Learned estimates of DFT results for materials that may not exist (not calculations).

We ran ML-r²SCAN on CaAgSe2O8 (No. 12) and found that its m_h* is 4 m0. When amorphous Si96Ca4 oxynitride with 50% N is calculated with ML-r²SCAN (remark: a learned potential made the glass), the zero-frequency dielectric constant is 6.6.